# ML estimates (not calculations)

| crystal | symmetry | theory | mass density [g/cm3] |
|---|---|---|---|
| cubic Ta6AgP | Pm-3 | ML-DFT (r2SCAN) | 15.1 |
| Ca2Ni2Ge2N | C2/m | ML-DFT (r2SCAN) | 5.06 |
| orthorhombic La2AuSi | Amm2 | ML-DFT (r2SCAN) | 7.71 |
| monoclinic In2GaTlO6 | P21/c | ML-hybrid DFT (HSE06) | 8.36 |
| orthorhombic ScSbTe3 | Pnma | ML-hybrid DFT (HSE06) | 5.44 |
| trigonal YMgRh2IrAg | P3m1 | ML-DFT (r2SCAN) | 10.0 |
| Bi3AsP2O15 | P212121 | ML-DFT (r2SCAN) | 5.68 |
| PtPdBi2 | P-3m1 | ML-DFT (r2SCAN) | 13.1 |
| hexagonal Y3Hf3Cu9Sn2 | P-62m | ML-DFT (r2SCAN) | 8.81 |
| orthorhombic C28H40Ge2As8Ni | I212121 | ML-r2SCAN+rVV10 | 2.05 |
| orthorhombic La3Y2Cu2Au4 | Amm2 | ML-DFT (r2SCAN) | 9.3 |
| Zn5Tc2Ir4 | I4/mmm | ML-DFT (r2SCAN) | 13.7 |
| orthorhombic HfScTlGeTe6 | Cmmm | ML-r2SCAN+D4 | 6.43 |
| HfTaN | P4/nmm | ML-DFT (r2SCAN) | 14.8 |
| monoclinic C18H10Br6N4 | C2/c | ML-r2SCAN+rVV10 | 2.46 |
| monoclinic Y2CoNi | P21/m | ML-DFT (r2SCAN) | 5.99 |